Ba(AsF6)2 [P1], W on As's site by ML-r2SCAN+rVV10 with HSE06 band edges (remark: further charges may be stable) => transition level above valence band (0/-1) 7.17 eV
GaAlF6 [R-3, #148], W-for-Ga substitution by ML-DD-RSH-CAM (remark: further charges may be stable) => transition level above valence band (0/-1) 9.34 eV
Ba2Ca(BO3)2 [C2/m], Ge on B's site by ML-HSE06 hybrid DFT (remark: further charges may be stable) => transition level above valence band (0/-1) 3.20 eV
MgPdP2O7 [Imma, #74], interstitial O by ML-HSE06 hybrid DFT (remark: further charges may be stable) => transition level above valence band (0/-1) 1.09 eV
Cd4BeTe5 [I-4m2, #119], interstitial Te by ML-r2SCAN with HSE06 band edges (remark: further charges may be stable) => transition level above valence band (0/-1) 1.61 eV
Ga2SiSe [I-42d, #122], Ti-for-Ga substitution by ML-r2SCAN with HSE06 band edges (remark: further charges may be stable) => transition level above valence band (0/-1) 1.49 eV
Ag2MgSnS4 [I-4, #82], Pd-for-Sn substitution by ML-HSE06 hybrid DFT (remark: further charges may be stable) => transition level above valence band (0/-1) 0.96 eV
SrGeTeO6 [P312], N on Te's site by ML-r2SCAN with HSE06 band edges (remark: further charges may be stable) => transition level above valence band (0/-1) 2.55 eV
YCuO2 [R-3m, #166], interstitial O by ML-r2SCAN with HSE06 band edges (remark: further charges may be stable) => transition level above valence band (0/-1) 1.86 eV
Ca2Ge3O8 [C2/m, #12], Zn-for-Ca substitution by ML-HSE06 hybrid DFT (remark: further charges may be stable) => transition level above valence band (0/-1) 4.90 eV
SrSnTeO6 [P312], F on Te's site by ML-HSE06 hybrid DFT (remark: further charges may be stable) => transition level above valence band (0/-1) 2.49 eV
NpSeBr [Pmmn, #59], Br vacancy by ML-r2SCAN+rVV10 with HSE06 band edges (remark: further charges may be stable) => transition level above valence band (0/-1) 2.05 eV
KCdP [P63/mmc, #194], Ge-for-P substitution by ML-r2SCAN with HSE06 band edges (remark: further charges may be stable) => transition level above valence band (0/-1) 0.39 eV
CdSb-type zinc monoarsenide, C-for-As substitution by ML-HSE06 hybrid DFT (remark: further charges may be stable) => transition level above valence band (0/-1) 0.00 eV
NaAlP2S6 [Fdd2, #43], N-for-S substitution by ML-r2SCAN with HSE06 band edges (remark: further charges may be stable) => transition level above valence band (0/-1) 1.13 eV
Sr3Ta6Si4O26 [P-62m], Al on Si's site by ML-r2SCAN with HSE06 band edges (remark: further charges may be stable) => transition level above valence band (0/-1) 1.26 eV
CuGaSeS [Cc, #9], N-for-S substitution by ML-DD-RSH-CAM (remark: further charges may be stable) => transition level above valence band (0/-1) 0.89 eV
BaY4Si5O17 [P21/m, #11], Mg-for-Y substitution by ML-r2SCAN with HSE06 band edges (remark: further charges may be stable) => transition level above valence band (0/-1) 1.71 eV
Sr2YBiSe5 [Cm, #8], Sr vacancy by ML-r2SCAN+rVV10 with HSE06 band edges (remark: further charges may be stable) => transition level above valence band (0/-1) 0.18 eV
C8H6ClF3N2O4 [P-1, #2], C vacancy by ML-r2SCAN with HSE06 band edges (remark: further charges may be stable) => transition level above valence band (0/-1) 3.27 eV
PZT 80/20 [Cm, #8], Tl-for-Pb substitution by ML-r2SCAN with HSE06 band edges (remark: further charges may be stable) => transition level above valence band (0/-1) 0.71 eV
zinc pyrophosphate [C2/m, #12], Al-for-Zn substitution by ML-r2SCAN with HSE06 band edges (remark: further charges may be stable) => transition level above valence band (0/-1) 5.47 eV
yttrium disilicate [P-1, #2], Ni-for-Y substitution by ML-HSE06 hybrid DFT (remark: further charges may be stable) => transition level above valence band (0/-1) 0.99 eV
RbCu(OH)4 [C2/m, #12], interstitial Rb by ML-DD-RSH-CAM (remark: further charges may be stable) => transition level above valence band (0/-1) 5.89 eV